ML-r2SCAN with spin–orbit coupling gives K2O2 in Imma a conduction spin splitting coefficient α of 0.000 eV Å.
ML-DFT (r2SCAN) predicts that Hf2Pt3Au in P4/mmm has an interband ε2 (2 eV) of 11.
ML-HSE06 with spin–orbit coupling predicts that an In0.1875Al0.8125As/In0.125Ga0.875As0.6875Sb0.3125 heterostructure (substrate: GaP(001)) has a predicted second layer's gap of 0.63 eV.
ML-DFT (r2SCAN) predicts that Ag3PS3 in C2/c has a distance to the next valence band of 0.04 eV.
ML-DFT (r2SCAN) predicts that ZrMnC2 in Immm has an elastic constant (C33) of 444 GPa.
ML-DFT (r2SCAN) predicts that Ag4Bi4PdPtO12 in P21/c has a distance to the next conduction band of 0.1 eV.
ML-DFT (r2SCAN) gives cubic elpasolite Cs2NaGdF6 a magnetisation of 0.43 T.
ML-DFT (r2SCAN) predicts that Nb3Mo4V in P4/mmm has a mean interband ε2 from 800 to 2500 nm of 38.
ML-DFT (r2SCAN) predicts that Hf2IrN in R3m has a unscreened plasma energy of free electrons of 4.2 eV.
ML-r2SCAN+rVV10 and r2SCAN predicts that AcYBi2S6 in R3m has a hole polaron binding of 61 meV.
ML-DFT (r2SCAN) predicts that Zr2Ta3Al3SiNi4Ag3 in F-43m has a reflectance (633 nm) of 50 %.
ML-r2SCAN+rVV10 predicts that Te3SeO8 in P-1 has a highest longitudinal phonon frequency at gamma of 849 cm-1.